ML-DFT-r2SCAN predicts that Ag2HgVS4 in Pmn2_1, no. 31 has a highest longitudinal phonon frequency at gamma of 435 cm-1. ML-DFT-r2SCAN gives Be3Se2O in Cc, no. 9 a highest longitudinal phonon frequency at gamma of 811 cm-1. ML-r2SCAN+rVV10 gives Ba8MgTe4Pd3PtS4 in C2/m, no. 12 a highest longitudinal phonon frequency at gamma of 295 cm-1. ML-DFT-r2SCAN gives FrCa(NO2)3 in R3 a highest longitudinal phonon frequency at gamma of 1400 cm-1.